{"compound": "NaLaBi2S6", "space_group": "P-31c", "method": "ML-r²SCAN+rVV10", "energy offset of the second conduction band from the first [eV]": 0.1}
{"compound": "ordered BeSe0.75S0.25", "space_group": "P-43m", "system": "Li on the Be site (Li_Be)", "method": "ML-r²SCAN, against HSE06's band edges", "depth of the deepest CTL from the closest band edge [eV]": 0.6}